Surrogate-model predictions for real and hypothetical materials

Q: What does ML-HSE06+SOC give for the junction between ZnSe and GaAs0.5625P0.4375 (substrate: Ge(110)) (remark: this method failed a lab check)?
A: The ΔE_v (ZnSe relative to GaAs0.5625P0.4375) is -0.81 eV.

Task: estimate the ML-HSE06+SOC result for the junction between In0.1875Al0.8125P and AlAs (substrate: GaAs(001)) (remark: this method failed a lab check).
Answer: ΔE_v (In0.1875Al0.8125P relative to AlAs) -0.30 eV

Task: estimate the ML-HSE06+SOC result for Al0.9375Ga0.0625As/Al0.0625Ga0.9375As on In0.1875Al0.5625Ga0.25As(110) (remark: this method failed a lab check).
Answer: ΔE_v (Al0.9375Ga0.0625As relative to Al0.0625Ga0.9375As) -0.51 eV

Task: estimate the ML-HSE06+SOC result for the junction between GaAs0.3125Sb0.6875 and GaAs0.375P0.625 (substrate: In0.25Ga0.75As(001)) (remark: this method failed a lab check).
Answer: ΔE_v (GaAs0.3125Sb0.6875 relative to GaAs0.375P0.625) 0.78 eV

Task: estimate the ML-HSE06+SOC result for CdSe/Cd0.6875Mg0.3125Se on GaAs(110) (remark: this method failed a lab check).
Answer: ΔE_v (CdSe relative to Cd0.6875Mg0.3125Se) 0.26 eV

Q: What does ML-HSE06+SOC give for the junction between Al0.75Ga0.25P and In0.875Al0.125P (substrate: AlAs0.375P0.625(001)) (remark: this method failed a lab check)?
A: The ΔE_v (Al0.75Ga0.25P relative to In0.875Al0.125P) is -0.51 eV.

Q: What does ML-HSE06+SOC give for the junction between CdTe and Cd0.5Mg0.5Te (substrate: MgSe0.375Te0.625(001)) (remark: this method failed a lab check)?
A: The ΔE_v (CdTe relative to Cd0.5Mg0.5Te) is 0.38 eV.

Q: What does ML-HSE06+SOC give for the junction between Al0.8125Ga0.1875As0.9375P0.0625 and Al0.125Ga0.875As0.375Sb0.625 (substrate: InP(001)) (remark: this method failed a lab check)?
A: The ΔE_v (Al0.8125Ga0.1875As0.9375P0.0625 relative to Al0.125Ga0.875As0.375Sb0.625) is -0.80 eV.

Q: What does ML-HSE06+SOC give for the junction between In0.1875Al0.125Ga0.6875As0.5P0.5 and Al0.5Ga0.5As0.8125Sb0.1875 (substrate: Si0.375Ge0.625(001)) (remark: this method failed a lab check)?
A: The ΔE_v (In0.1875Al0.125Ga0.6875As0.5P0.5 relative to Al0.5Ga0.5As0.8125Sb0.1875) is -0.36 eV.

Task: estimate the ML-HSE06+SOC result for the junction between Cd0.0625Mg0.9375S and In0.1875Ga0.8125As0.875P0.125 (substrate: GaAs(001)) (remark: this method failed a lab check).
Answer: ΔE_v (Cd0.0625Mg0.9375S relative to In0.1875Ga0.8125As0.875P0.125) -2.35 eV

Task: estimate the ML-HSE06+SOC result for Al0.5Ga0.5Sb/In0.4375Al0.5Ga0.0625Sb on GaSb(001) (remark: this method failed a lab check).
Answer: ΔE_v (Al0.5Ga0.5Sb relative to In0.4375Al0.5Ga0.0625Sb) -0.13 eV

Q: What does ML-HSE06+SOC give for CdSe/Cd0.8125Mg0.1875S on ZnSe0.875Te0.125(001) (remark: this method failed a lab check)?
A: The ΔE_v (CdSe relative to Cd0.8125Mg0.1875S) is 0.88 eV.